A fitted model's guesses for materials that may not exist (not first-principles results):

Compound & Functional & Remark & Density [g/cm3] \\
\hline
amorphous Ni55B23Co22 & ML-r2SCAN meta-GGA & a learned potential made the glass & 8.3 \\